Calculated results with some random noise added

compound	space group	case	method	remark	result
ZB GaAs	-	vacancy–silicon complex (v_Ga–Si_As)	approximate HSE06	Si_As–v_Ga can rearrange into a lower defect; v_Ga can rearrange into a lower defect	binding energy (positive if they attract) (Si_As(-1) + v_Ga(-2) → Si_As–v_Ga(-3)) -0.3 eV
monoclinic HfO2	-	oxygen–hydrogen complex (O_i–H_i)	approximate HSE06	-	binding energy (positive if they attract) (H_i(+1) + O_i(-2) → H_i–O_i(-1)) 1.23 eV
wurtzite AlN	P6_3mc, no. 186	nitrogen–scandium complex (N_i–Sc_Al)	approximate HSE06	-	binding energy (positive if they attract) (Fermi level at the valence band's top) 0.47 eV
4H-SiC	P6_3mc, no. 186	vacancy–magnesium complex (v_Si–Mg_Si)	approximate HSE06	Mg_Si–v_Si(-3) can rearrange into a lower defect; Mg_Si–v_Si can rearrange into a lower defect; v_Si can rearrange into a lower defect	binding energy (positive if they attract) (Mg_Si(-2) + v_Si(-1) → Mg_Si–v_Si(-3)) -0.8 eV